Estimated by a model fitted to DFT

Compound, Theory, Remark, Work of separation per unit area [J m⁻²]
Pa-3 CuS2(100) on Pbca PdSe2(001), estimated r²SCAN+rVV10, this method failed a lab check: work of separation, 0.4